Machine-learning estimates, not calculations

film of VB (001) on AgCl (100) / surrogate r²SCAN+rVV10 (remark: this method failed a lab check: work of separation) / work of separation 1.9 J/m²
film of Pa (101) on rhombohedral Ga$_2$O$_3$ (10$\bar{1}$1) / surrogate r²SCAN+rVV10 (remark: this method failed a lab check: work of separation) / work of separation 4 J/m²
film of ZrRu (100) on ZrW$_2$ (100) / surrogate r²SCAN+rVV10 / work of separation 5.2 J/m²
Fd-3m Fe3O4(100) on Cmcm LaRh(010) / surrogate r²SCAN+rVV10 / work of separation 2.2 J/m²
Pm-3m ScAl3(110) on Fm-3m ThSe(100) / surrogate r²SCAN+rVV10 / work of separation 1.5 J/m²
P63mc MoN(10-10) on Pm-3m SrTiO3(100) / surrogate r²SCAN+rVV10 (remark: this method failed a lab check: work of separation) / work of separation 2.3 J/m²
film of hexagonal Co (10$\bar{1}$0) on CuGaS$_2$ (110) / surrogate r²SCAN+rVV10 (remark: this method failed a lab check: work of separation) / work of separation 1.9 J/m²
N-terminated ε-TaN-type TaN (11$\bar{2}$1) with a Sr (111) overlayer / surrogate r²SCAN+rVV10 (remark: this method has passed no lab check, and failed one on pairs that react) / work of separation 2.3 J/m²
Y$_2$SiO$_5$ (001) with a Ba (110) overlayer / surrogate r²SCAN+rVV10 (remark: this method failed a lab check: a work of adhesion's change between two substrates) / work of separation 1 J/m²
Fm-3m VN(100) on F-43m ZnTe(100) / surrogate r²SCAN+rVV10 (remark: this method failed a lab check: work of separation) / work of separation 0.6 J/m²
film of ZrSi (010) on NiSb (10$\bar{1}$0) / surrogate r²SCAN+rVV10 / work of separation 1.3 J/m²
film of Nb$_5$Ge$_3$ (211) on Na (110) / surrogate r²SCAN+rVV10 / work of separation 1.2 J/m²
film of Ni (110) on SiO$_2$ (101) (P4$_1$2$_1$2) / surrogate r²SCAN+rVV10 (remark: this method failed a lab check: work of separation) / work of separation 2.2 J/m²
film of V$_8$N (100) on Zn$_2$SnO$_4$ (010) [spinel (110)] / surrogate r²SCAN+rVV10 (remark: this method failed a lab check: work of separation) / work of separation 4.4 J/m²
film of YN (100) on TlCl (100) / surrogate r²SCAN+rVV10 / work of separation 0.4 J/m²
Pm-3m KZnF3(100) on Fm-3m Rb2Se(111) / surrogate r²SCAN+rVV10 / work of separation 0.4 J/m²
film of SnO$_2$ (100) on Na$_2$Se (111) / surrogate r²SCAN+rVV10 / work of separation 0.6 J/m²
film of CrB$_4$ (001) on LiTl (110) / surrogate r²SCAN+rVV10 / work of separation 1.9 J/m²
film of LaPb$_3$ (110) on Sr$_2$NI (0001) / surrogate r²SCAN+rVV10 (remark: this method failed a lab check: work of separation) / work of separation 0.5 J/m²
film of MgGeAs$_2$ (110) on Bi$_2$GeO$_5$ (110) / surrogate r²SCAN+rVV10 / work of separation 1.4 J/m²
P4/mmm NbIr(101) on P6/mmm VB2(10-12) / surrogate r²SCAN+rVV10 / work of separation 4.6 J/m²
film of Sc$_5$Ge$_3$ (10$\bar{1}$0) on InS (100) / surrogate r²SCAN+rVV10 (remark: this method failed a lab check: work of separation) / work of separation 2.6 J/m²
film of PtSn (10$\bar{1}$1) on HfRu (111) / surrogate r²SCAN+rVV10 / work of separation 3.8 J/m²
film of YNi$_2$ (100) on Re (10$\bar{1}$1) / surrogate r²SCAN+rVV10 / work of separation 4.4 J/m²